Neural-network predictions for known or invented materials (not first-principles results)

Task: estimate the ML-DFT-r2SCAN result for Ir12Y3Sn (P4/mmm).
Answer: theoretical density 17.1 g/cm³

Q: What does ML-DFT-r2SCAN give for Ti2Zn6FeCuPt5 (Immm)?
A: The theoretical density is 12.3 g/cm³.

Q: What does ML-DFT-r2SCAN give for Pa9V10Si9C (P-31m)?
A: The theoretical density is 9.4 g/cm³.

Task: estimate the ML-r²SCAN+U result for NaLaCu2F8 (I422).
Answer: theoretical density 4.56 g/cm³

Q: What does ML-DFT-r2SCAN give for Pr4PdC2 (Cmcm)?
A: The theoretical density is 6.83 g/cm³.

Q: What does ML-r²SCAN+rVV10 give for SnMo2O7 (P21)?
A: The theoretical density is 5.22 g/cm³.

Task: estimate the ML-DFT-r2SCAN result for Er5Sc2Ge2S2 (Imm2).
Answer: theoretical density 7.55 g/cm³

Q: What does ML-DFT-r2SCAN give for NaHf2Ta2Al13Si (P4/nmm)?
A: The theoretical density is 5.77 g/cm³.

Q: What does ML-r²SCAN+U+rVV10 give for TiO(AsO2)(AsO3) (C2/c)?
A: The theoretical density is 4.09 g/cm³.

Q: What does ML-r²SCAN+rVV10 give for Y2PtSn (Fm-3m)?
A: The theoretical density is 8.56 g/cm³.

Task: estimate the ML-DFT-r2SCAN result for LaWC8 (Pm).
Answer: theoretical density 5.81 g/cm³

Task: estimate the ML-DFT-r2SCAN result for Sc2Rh5 (P63/m).
Answer: theoretical density 9.3 g/cm³